Output of a DFT surrogate for known or invented materials (not simulated directly):

Formula; Method; Electron barrier [eV]
Fe(110) on Sr-ended SrZrO3(101) (orthorhombic perovskite structure); ML-r2SCAN+rVV10 with HSE06 band edges; 1.3
Cu3Au(111)/β-YF3-type YF3(111) interface; ML-r2SCAN+rVV10 with HSE06 band edges; 4.4